Properties predicted by machine learning for materials that may not exist.

ML-r2SCAN+rVV10 gives HgPRbSe$_{4}$ [No. 62] a predicted direct-gap volume deformation potential a$_{V}$ of 0.98 eV.

ML-r2SCAN gives AsBa$_{4}$OP [No. 139] a predicted direct-gap volume deformation potential a$_{V}$ of 1.56 eV.

ML-r2SCAN predicts that Na3Mg8Ag9Sb4O24 [P63] has a predicted direct-gap volume deformation potential a$_{V}$ of -1.82 eV.

ML-r2SCAN+rVV10 gives W3RuSe2S6 [P-6m2] a predicted direct-gap volume deformation potential a$_{V}$ of -1.23 eV.